{"formula": "B-doped Co at 600 K", "xc": "ML-r²SCAN", "ΔG_seg at grain boundaries [eV]": -1.46}
{"formula": "amorphous P36Ta30Si34", "xc": "ML-r²SCAN", "remark": "a learned potential made the glass", "formation energy relative to the pure elements [eV/atom]": -0.20}
{"formula": "TmLuCl6", "sg": "C2, No. 5", "case": "(021) facet", "xc": "ML-r²SCAN", "remark": "4f levels left out", "ionization energy [eV]": 8.27}
{"formula": "amorphous P16Te84", "xc": "ML-r2SCAN+rVV10", "remark": "a learned potential made the glass", "density [g/cm3]": 5.41}
{"formula": "NaZnPO4", "sg": "P21/c, No. 14", "case": "Cl_O center", "xc": "ML-HSE06", "remark": "further charges may be stable", "transition level ε(0/+1) measured from the VBM [eV]": 4.12}
{"formula": "TaNi2 on ZnO(10-10)", "xc": "ML-r2SCAN with HSE06 band edges", "remark": "this method failed a lab check", "n-type Schottky barrier height [eV]": -0.16}
{"formula": "Y6In8NiGe4Ir2Au", "sg": "Cm, No. 8", "xc": "ML-r²SCAN", "shear elastic modulus [GPa]": 48.9}
{"formula": "Cs3InSiAs4", "sg": "P21", "case": "temperature: 300", "xc": "ML-r2SCAN+rVV10", "isotope-pure κph at T = 300 K, averaged over directions (BTE, r2SCAN) [W/m·K]": 0.48}
{"formula": "Nb3Ta–amorphous Al2O3 interface, with 7 O/nm² at the interface", "xc": "ML-r²SCAN", "remark": "a learned potential made the glass", "unrelaxed Wad [J/m²]": 2.19}
{"formula": "Ra2LaAsO6", "sg": "Fm-3m", "xc": "ML-r²SCAN", "optical dielectric constant calculated with r2SCAN": 4.28}
{"formula": "amorphous Si15Ga11Se74", "xc": "an ML model of a learned potential", "density [g/cm3]": 3.76}
{"formula": "BaNi2Si3", "sg": "P21/c, No. 14", "xc": "ML-HSE06", "estimated energy gap [eV]": 0.00}
{"formula": "Ta49Ni11Si12", "sg": "P422, No. 89", "xc": "ML-r²SCAN", "estimated energy gap [eV]": 0.00}
{"formula": "WO2", "sg": "P42/mnm", "case": "(110) surface", "xc": "ML-r²SCAN", "surface energy γ [J/m²]": 1.48}
{"formula": "NdCo2Sc2", "sg": "I4/mmm, No. 139", "case": "(001) facet", "xc": "ML-RPBE", "oxygen adsorption energy calculated with the RPBE functional [eV]": -2.40}
{"formula": "amorphous Mg32As15In8Se45", "xc": "ML-r2SCAN with HSE06's shift", "remark": "a learned potential made the glass; this method failed a lab check", "estimated optical gap E_opt from Tauc extrapolation [eV]": 2.06}
{"formula": "ilmenite-structured MgTiO3(10−14)/Pb(001) interface", "xc": "ML-r2SCAN+rVV10", "remark": "this method failed a lab check", "work of separation [J/m²]": 0.40}
{"formula": "RbTlTiO3", "sg": "Cmcm", "xc": "ML-HSE06", "estimated energy gap [eV]": 3.87}
{"formula": "tetragonal SnO2(110) covered by cubic Pr2O3(110), coincidence cell 2", "xc": "ML-r2SCAN+rVV10", "remark": "this method failed a lab check", "work of separation [J/m²]": 1.52}
{"formula": "Cs3HTe2O8", "sg": "C2/c, No. 15", "xc": "ML-r²SCAN", "average electron effective mass [mₑ]": 0.65}
{"formula": "Mo3YScO6", "sg": "R-3c, No. 167", "xc": "ML-r²SCAN", "shear elastic modulus [GPa]": 70}
{"formula": "NiIrAg", "sg": "P4mm, No. 99", "xc": "ML-r²SCAN", "formation enthalpy [eV/atom]": 0.11}
{"formula": "interface of β-Al1.5In0.25Ga0.25O3 with β-Al0.5In0.25Ga1.25O3, (010) orientation, at the in-plane lattice constant of β-Ga2O3", "xc": "an ML model of a dielectric-dependent hybrid + spin-orbit coupling", "remark": "this method failed a lab check", "conduction-band offset (second layer minus the first layer) [eV]": -0.73}
{"formula": "amorphous 33.3Ta2O5-34.7SiO2-32HfO2 (mol%)", "xc": "ML-r²SCAN", "remark": "a learned potential made the glass", "static relative permittivity εr": 12.5}